Estimated by a model fitted to DFT

| Compound | Functional | Work of separation [J/m²] |
|---|---|---|
| cubic HfC(100) with a hexagonal HfB2(10-11) overlayer | ML-estimated r²SCAN+rVV10 | 2.61 |
| orthorhombic PtSi(101) with a hexagonal Zr3Al3C5(0001) overlayer | ML-estimated r²SCAN+rVV10 | 2.92 |